Surrogate-model predictions

We ran ML-DFT-HSE06 on K on Zr's site next to Ta on Zr's site in monoclinic ZrO2 (P21/c) and found that its binding energy (positive if they attract) (Fermi level at the host's own trapped hole's level) is 0.05 eV.